# Approximate values from a learned model (not first-principles results)

Q: What does ML-r²SCAN+rVV10 give for MoSi2N4 monolayer supported on NbN(100)?
A: The unrelaxed W_sep is 0.7 J/m².

Task: estimate the ML-r²SCAN+rVV10 result for Bi2Te3 monolayer supported on NiAl(110).
Answer: unrelaxed W_sep 1.0 J/m²

Task: estimate the ML-r²SCAN+rVV10 result for monolayer Sb2Te3 on TiTe2.
Answer: unrelaxed W_sep 0.3 J/m²

Task: estimate the ML-r²SCAN+rVV10 result for SnO monolayer supported on Pt(111).
Answer: unrelaxed W_sep 2.4 J/m²

Q: What does ML-r²SCAN+rVV10 give for SnO monolayer supported on Pd(110)?
A: The unrelaxed W_sep is 2.6 J/m².

Task: estimate the ML-r²SCAN+rVV10 result for monolayer PbI2 on Pt(111).
Answer: unrelaxed W_sep 0.6 J/m²

Q: What does ML-r²SCAN+rVV10 give for WS2 monolayer supported on As(0001)?
A: The unrelaxed W_sep is 0.3 J/m².

Q: What does ML-r²SCAN+rVV10 give for WSSe monolayer (Se side down) supported on Ti2CCl2?
A: The unrelaxed W_sep is 0.3 J/m².

Task: estimate the ML-r²SCAN+rVV10 result for WS2 monolayer supported on Cr(110).
Answer: unrelaxed W_sep 1.7 J/m²

Task: estimate the ML-r²SCAN+rVV10 result for WSSe monolayer (S side down) supported on ZrC(100).
Answer: unrelaxed W_sep 0.5 J/m²

Q: What does ML-r²SCAN+rVV10 give for monolayer PbI2 on TaC(100)?
A: The unrelaxed W_sep is 0.4 J/m².

Task: estimate the ML-r²SCAN+rVV10 result for BiOCl monolayer supported on Au(100).
Answer: unrelaxed W_sep 0.4 J/m²

Task: estimate the ML-r²SCAN+rVV10 result for WSSe monolayer (S side down) supported on Sn(100).
Answer: unrelaxed W_sep 0.4 J/m²

Task: estimate the ML-r²SCAN+rVV10 result for α-In2Se3 monolayer (octahedral In down) supported on NiSi2(110).
Answer: unrelaxed W_sep 0.7 J/m²

Task: estimate the ML-r²SCAN+rVV10 result for GaTe monolayer supported on CoSi2(111).
Answer: unrelaxed W_sep 0.3 J/m²

Q: What does ML-r²SCAN+rVV10 give for WSSe monolayer (Se side down) supported on PtTe?
A: The unrelaxed W_sep is 0.3 J/m².

Task: estimate the ML-r²SCAN+rVV10 result for MoTe2 monolayer supported on VS2.
Answer: unrelaxed W_sep 0.4 J/m²

Q: What does ML-r²SCAN+rVV10 give for ZrSe3 monolayer supported on W(100)?
A: The unrelaxed W_sep is 4.5 J/m².

Task: estimate the ML-r²SCAN+rVV10 result for SnO monolayer supported on AuAl2(111).
Answer: unrelaxed W_sep 0.8 J/m²

Q: What does ML-r²SCAN+rVV10 give for MoSSe monolayer (S side down) supported on Al(100)?
A: The unrelaxed W_sep is 0.5 J/m².

Task: estimate the ML-r²SCAN+rVV10 result for α-In2Se3 monolayer (tetrahedral In down) supported on Sn(101).
Answer: unrelaxed W_sep 0.3 J/m²

Task: estimate the ML-r²SCAN+rVV10 result for Bi2Se3 monolayer supported on Ti3C2Cl2.
Answer: unrelaxed W_sep 0.2 J/m²

Q: What does ML-r²SCAN+rVV10 give for PtTe2 monolayer supported on VS2?
A: The unrelaxed W_sep is 0.3 J/m².

Q: What does ML-r²SCAN+rVV10 give for PdS2 monolayer supported on Zn(10-10)?
A: The unrelaxed W_sep is 0.4 J/m².